A machine-learned model estimated all of the following values to approximate the stated functional; they are not calculations or measurements. Some random noise has been added.

Within ML-DFT (r2SCAN), the segregation energy (dopant energy at the best interface site minus that inside the semiconductor) for Sn substituting for Si at the RhSi (FeSi type)/Si(110) interface (remark: an idealized interface) comes to -0.60 eV.
Our ML-DFT (r2SCAN) estimate of the segregation energy (minimum dopant energy over interface sites minus its energy within the semiconductor) for vanadium at an interstitial site at the junction of HfGe and SiGe(100) (remark: an idealized interface) is about -2.1 eV.
As for C at an interstitial site at the ReSi/SiGe(100) interface (remark: an idealized interface), the interfacial segregation energy (energy at the preferred interface site, taking the semiconductor interior as zero) with ML-DFT (r2SCAN) comes out at -2.5 eV.
The ML-DFT (r2SCAN) segregation energy (final minus initial energy as the dopant leaves the semiconductor interior for the best interface site) for a single vanadium interstitial placed at the a-Sc0.9Hf0.1O1.55-on-Si(100) interface (remark: an idealized interface; a learned potential made the glass) is about -0.2 eV.
[ML-DFT (r2SCAN)] The best-site segregation energy for the SrGe/Si(110) interface with an extra B atom between lattice sites (remark: an idealized interface) is -3.06 eV.
Here the segregation energy (negative when the best interface site is more stable than a site inside the semiconductor) for substitutional Be on the Si site at the buried interface of TiB2 (AlB2 type)-covered Si(111) (remark: an idealized interface) is given by ML-DFT (r2SCAN) as about -1.27 eV.
Here the bulk-to-interface transfer energy (dopant energy at the best interface site minus that in the semiconductor) for a single B atom replacing Si at the NbPt2/Si(111) interface (remark: an idealized interface) is given by ML-DFT (r2SCAN) as -0.26 eV.
The bulk-to-interface segregation energy that ML-DFT (r2SCAN) assigns to the Ni3Ge (Cu3Au type)/Ge(100) interface with the Al interstitial (remark: an idealized interface) is -3.3 eV.
Going by ML-DFT (r2SCAN), the dopant segregation energy for the Pt_i defect at the buried interface of In (body-centred tetragonal)-covered SiGe(100) (remark: an idealized interface) should be about -2.51 eV.
For the interface segregation energy (lowest-energy interface site minus semiconductor bulk site) for the Ti2Pd3/Si(100) interface with the B_Si substitutional defect (remark: an idealized interface), the ML-DFT (r2SCAN) value is -0.5 eV.
The predicted dopant segregation energy (positive if the dopant prefers the semiconductor interior to every interface site) for one Bi atom in place of a host Si atom at the interface of SiGe(110) with an overlayer of Sn (remark: an idealized interface), using ML-DFT (r2SCAN), is -1.9 eV.
